Q: What does ML-r²SCAN+rVV10 give for Fm-3m K2Te(111) on P213 RuSi(110) (remark: this method failed a lab check)?
A: The separation work is 0.77 J m-2.

Q: What does ML-HSE06 with spin-orbit coupling give for C₁₈H₃₃N₃O₅ in P1?
A: The predicted VBM–CBM gap is 6.23 eV.